Approximate values from a learned model for possibly hypothetical materials:

Calculations on Sb₃Ti/amorphous zirconia with ML-r²SCAN (remark: a learned potential made the glass) yield a rigid work of separation of 0.9 J m⁻². Calculations on crystalline TaAuC₂/amorphous hafnium oxide, with 2 O/nm² at the interface with ML-r²SCAN (remark: a learned potential made the glass) yield a rigid work of separation of 2.8 J m⁻². With ML-r²SCAN, we obtain for Nb₃Ta/amorphous hafnium oxide (remark: a learned potential made the glass) a rigid work of separation of 3.2 J m⁻². Calculations on Hf₃Tl/amorphous zirconia with ML-r²SCAN (remark: a learned potential made the glass) yield a rigid work of separation of 3.2 J m⁻². Calculations on crystalline NiBaN2 on amorphous Al2O3 with 7 O/nm² between them with ML-r²SCAN (remark: a learned potential made the glass) yield a rigid work of separation of 2.4 J m⁻². With ML-r²SCAN, we obtain for Sb₃Al/amorphous zirconia (remark: a learned potential made the glass) a rigid work of separation of 1.4 J m⁻². Calculations on InSi₃/amorphous zirconia with ML-r²SCAN (remark: a learned potential made the glass) yield a rigid work of separation of 1.4 J m⁻². With ML-r²SCAN, we obtain for crystalline AuTc on amorphous HfO2 (remark: a learned potential made the glass) a rigid work of separation of 1.4 J m⁻². With ML-r²SCAN, we obtain for crystalline PtRe on amorphous Al2O3 (remark: a learned potential made the glass) a rigid work of separation of 1.8 J m⁻². With ML-r²SCAN, we obtain for SnMo/amorphous alumina (remark: a learned potential made the glass) a rigid work of separation of 0.4 J m⁻². With ML-r²SCAN, we obtain for crystalline Hf₃MoN₄/amorphous hafnium oxide (remark: a learned potential made the glass) a rigid work of separation of 2.4 J m⁻². Calculations on largely disordered PtLu on amorphous HfO2 with ML-r²SCAN (remark: a learned potential made the glass) yield a rigid work of separation of 3.8 J m⁻². Calculations on Sr₃Cr/amorphous hafnium oxide with ML-r²SCAN (remark: a learned potential made the glass) yield a rigid work of separation of 2.7 J m⁻². Calculations on Y₃Sr/amorphous zirconia with ML-r²SCAN (remark: a learned potential made the glass) yield a rigid work of separation of 4.2 J m⁻². With ML-r²SCAN, we obtain for AlNb on amorphous ZrO2 (remark: a learned potential made the glass) a rigid work of separation of 2.3 J m⁻². Calculations on Mo₃Cu/amorphous zirconia, with 2 O/nm² at the interface with ML-r²SCAN (remark: a learned potential made the glass) yield a rigid work of separation of 2.9 J m⁻². With ML-r²SCAN, we obtain for crystalline Ti₃Ag/amorphous hafnium oxide, with 4.5 O/nm² at the interface (remark: a learned potential made the glass) a rigid work of separation of 3.8 J m⁻². With ML-r²SCAN, we obtain for crystalline trititanium aluminide/amorphous zirconia (remark: a learned potential made the glass) a rigid work of separation of 4.5 J m⁻². With ML-r²SCAN, we obtain for crystalline MoZr/amorphous hafnium silicate (remark: a learned potential made the glass) a rigid work of separation of 2.7 J m⁻². Calculations on Pd₃Hf/amorphous hafnium oxide with ML-r²SCAN (remark: a learned potential made the glass) yield a rigid work of separation of 1.9 J m⁻². With ML-r²SCAN, we obtain for PdSn/amorphous alumina (remark: a learned potential made the glass) a rigid work of separation of 0.4 J m⁻². With ML-r²SCAN, we obtain for crystalline V₃ZrC₄/amorphous alumina, with 4.5 O/nm² at the interface (remark: a learned potential made the glass) a rigid work of separation of 2.6 J m⁻². With ML-r²SCAN, we obtain for BiTi/amorphous zirconia, with 4.5 O/nm² at the interface (remark: a learned potential made the glass) a rigid work of separation of 3.1 J m⁻². Calculations on Al3Hf on amorphous SiO2 with ML-r²SCAN (remark: a learned potential made the glass) yield a rigid work of separation of 0.8 J m⁻².